Estimated by a model fitted to DFT

According to ML-estimated r2SCAN+rVV10, cubic ThN (100) on orthorhombic SrGd2O4 (001) (remark: this method failed a lab check: work of separation) has a work of separation of 1.45 J/m2. At the ML-estimated r2SCAN+rVV10 level, face-centered cubic Pd (110) on A15 Nb3Au (110) shows a work of separation of 5.13 J/m2. At the ML-estimated r2SCAN+rVV10 level, tetragonal Zr2Si (101) on tetragonal Ta3B2 (111) shows a work of separation of 4.27 J/m2. At the ML-estimated r2SCAN+rVV10 level, B35 CoSn (0001) on zircon-type ThSiO4 (110) (remark: this method failed a lab check: work of separation) shows a work of separation of 0.98 J/m2. At the ML-estimated r2SCAN+rVV10 level, P4/mmm PdHg(101) on P4/nmm SrHCl(001) (remark: this method failed a lab check: work of separation) shows a work of separation of 0.35 J/m2. At the ML-estimated r2SCAN+rVV10 level, tetragonal Hf2Si (211) on cubic Ca3BiN (110) (remark: this method failed a lab check: work of separation) shows a work of separation of 1.14 J/m2. According to ML-estimated r2SCAN+rVV10, trigonal Er2O2Se (0001) on cubic CaTe (100) has a work of separation of 0.51 J/m2. According to ML-estimated r2SCAN+rVV10, I-42d CuAlSe2(110) on Cc Cu2SiSe3(010) has a work of separation of 1.2 J/m2. According to ML-estimated r2SCAN+rVV10, rhombohedral KYS2 (0001) on trigonal HfS2 (0001) has a work of separation of 0.26 J/m2. According to ML-estimated r2SCAN+rVV10, trigonal SiTe2 (10-10) on cubic Ir (110) has a work of separation of 3.56 J/m2. At the ML-estimated r2SCAN+rVV10 level, P63/mmc TaS2(0001) on Fm-3m Pt(111) shows a work of separation of 1.64 J/m2. According to ML-estimated r2SCAN+rVV10, cubic RuAl (100) on hexagonal ZnO (10-10) (remark: this method failed a lab check: work of separation) has a work of separation of 2.31 J/m2. At the ML-estimated r2SCAN+rVV10 level, Fm-3m Ag(110) on P3121 BeF2(10-10) (remark: this method failed a lab check: work of separation) shows a work of separation of 0.46 J/m2. According to ML-estimated r2SCAN+rVV10, orthorhombic SrGd2O4 (001) on rhombohedral InSe (0001) has a work of separation of 0.35 J/m2.